Surrogate-model predictions

Within surrogate r²SCAN+rVV10, 2H-AgAlO2 (10-10) with an orthorhombic Pd3S (111) overlayer (remark: this method failed a lab check: work of separation) is found to have a work of separation of 1.19 J/m².
Fm-3m TmN(100) on Pnma SrCaSi(100) was studied in surrogate r²SCAN+rVV10, where its work of separation equals 0.87 J/m².
orthorhombic Pd2B (101) with a hexagonal MoN (10-11) overlayer was studied in surrogate r²SCAN+rVV10, where its work of separation equals 2.56 J/m².
orthorhombic AuSn4 (010) with an orthorhombic YGe (010) overlayer was studied in surrogate r²SCAN+rVV10, where its work of separation equals 1.61 J/m².
Within surrogate r²SCAN+rVV10, R-3m Y2C(10-14) on Ibam V6Si5(010) is found to have a work of separation of 2.76 J/m².
Within surrogate r²SCAN+rVV10, Pm-3m Ni3Si(110) on Fd-3m ZnAl2S4(110) (remark: this method failed a lab check: work of separation) is found to have a work of separation of 2.1 J/m².
Fm-3m Cs2PbCl6(111) on Pmn21 Cu3PSe4(010) was studied in surrogate r²SCAN+rVV10, where its work of separation equals 0.32 J/m².
Within surrogate r²SCAN+rVV10, trigonal Ho2O2Se (0001) with a tetragonal BiOBr (001) overlayer is found to have a work of separation of 0.29 J/m².
Within surrogate r²SCAN+rVV10, rhombohedral KLuS2 (0001) with a rhombohedral RbSmO2 (0001) overlayer is found to have a work of separation of 0.7 J/m².
B2 HoMg (100) with a cubic TiC (100) overlayer was studied in surrogate r²SCAN+rVV10, where its work of separation equals 2.45 J/m².
AgMg (110) on AlPO4 (10−12) was studied in surrogate r²SCAN+rVV10 (remark: this method failed a lab check: a work of adhesion's change between two substrates), where its work of separation equals 0.78 J/m².
Within surrogate r²SCAN+rVV10, orthorhombic SrSn (010) with a hexagonal Mg (0001) overlayer is found to have a work of separation of 0.73 J/m².
cubic CuBr (100) with an orthorhombic LaRh (010) overlayer was studied in surrogate r²SCAN+rVV10 (remark: this method failed a lab check: work of separation), where its work of separation equals 1.7 J/m².
hexagonal GaN (11-20) with a cubic ScPdSb (110) overlayer was studied in surrogate r²SCAN+rVV10, where its work of separation equals 1.85 J/m².
orthorhombic BaSiN2 (010) with an orthorhombic La2TiO5 (001) overlayer was studied in surrogate r²SCAN+rVV10, where its work of separation equals 0.69 J/m².
Within surrogate r²SCAN+rVV10, R-3m LiPb(11-20) on P63mc ZnO(10-10) (remark: this method failed a lab check: work of separation) is found to have a work of separation of 1.2 J/m².